# Properties predicted by machine learning (not first-principles results)

Calculations on non-crystalline Hf14.5La12Si8.8O64.7 with ML-r2SCAN+rVV10 (remark: a learned potential made the glass) yield a mass density of 6.61 g/cm³.
Calculations on Mn4PdPt3 in I4/mmm with ML-DFT (r2SCAN) yield a compression modulus of 170 GPa.
With ML-DFT (r2SCAN), we obtain for Y3PtN in Cmcm a formation energy from the elements of -1.28 eV/atom.
With ML-DFT (r2SCAN), we obtain for non-crystalline Y22.6Si9.2Ta3.7Sr1.5O63 (remark: a learned potential made the glass) a formation energy per atom of -3.47 eV/atom.